Properties predicted by machine learning for possibly hypothetical materials (not calculations).

Calculations on a (100)-oriented surface of Ca6AuN3 (space group P2_1/m) with ML-r2SCAN+rVV10 yield a specific surface energy of 0.7 J m⁻².

Calculations on SnMnF6 (space group Fm-3m) with ML-HSE yield a high-frequency dielectric constant ε∞ of 2.0.

With ML-r²SCAN, we obtain for Cs2WC2 (space group C2/c) an intraband plasma frequency of 1.9 eV.

Calculations on SrRu2Te5 (space group P-1) with ML-r²SCAN yield a B0 of 49 GPa.

With ML-r²SCAN, we obtain for La2ThH6 (space group I4/mmm) a predicted bandgap of 0.0 eV.

Calculations on Si/Si0.34375Ge0.65625 on GaAs(001) with ML-HSE06+SOC (remark: this method failed a lab check) yield a barrier height for electrons going from Si to Si0.34375Ge0.65625 of 0.6 eV.

Calculations on Mg4CdO5 (space group I4/m) with ML-r2SCAN and HSE06 yield a high-frequency dielectric constant ε∞ of 3.3.

With ML-r²SCAN, we obtain for crystalline NbWC2 on amorphous Al2O3 (remark: a learned potential made the glass) a work per unit area to separate the interface without relaxation of 1.1 J m⁻².

With ML-r²SCAN, we obtain for the (210) surface of Sm2HfS5 (space group Pnma) (from the bulk band edges) (remark: 4f levels left out) an E_vac − E_VBM of 5.6 eV.

With ML-r²SCAN, we obtain for CaEuNiH6 (space group F-43m) a formation energy from the elements of -0.6 eV/atom.

Calculations on In2HfVN5 (space group Cmc2_1) with ML-r²SCAN yield a mh of 1.2 m_e.

Calculations on a (001)-oriented surface of CsRbMgGeS4 (space group C2/c) with ML-r2SCAN+rVV10 yield an E_vac − E_VBM of 4.9 eV.

With ML-r2SCAN+U, we obtain for Ti2Zn12O17F11 (space group Cm) a mh of 6 m_e.

With ML-r2SCAN with HSE06 band edges, we obtain for Pm on Ni's site in NiFeGaO4 (space group P4122) (remark: further charges may be stable; 4f levels left out) a charge-state transition level (0/+1) referenced to the VBM of 2.9 eV.

Calculations on Mn5Co8Sc2Si5 (space group I4/m) with ML-r²SCAN yield a shear modulus of 106 GPa.

With ML-r2SCAN+rVV10, we obtain for Ni2NbBi2F (space group P212121) a shear modulus of 30 GPa.

With ML-r²SCAN, we obtain for SrSc2S4 (space group P2_1/m) a B0 of 62 GPa.

With ML-r²SCAN, we obtain for Cs2KNaPd2F12 (space group P2_1/c) an electron effective mass of 19 m_e.

With ML-r²SCAN, we obtain for AlGe2Si2As (space group P3m1) (remark: without LO-TO splitting) a highest-frequency Γ mode without LO–TO splitting of 457 cm⁻¹.

Calculations on LaIn2IrB (space group P4mm) with ML-r²SCAN yield a ħω_p (r²SCAN) of 4.2 eV.

Calculations on Ta3Si (space group P2_1/m) with ML-r²SCAN yield a shear modulus of 101 GPa.

Calculations on a (001)-oriented surface of RbBa3Hf2Nb2O12 (space group P4/mmm) with ML-r2SCAN+rVV10 yield a vacuum work function of 1.7 eV.

Calculations on CaSnTe2 (space group P2_1/c) with ML-r2SCAN+rVV10 yield an electron effective mass of 0.3 m_e.

With ML-r2SCAN+rVV10, we obtain for YLaIn2Te4 (space group P2/m) a B0 of 33 GPa.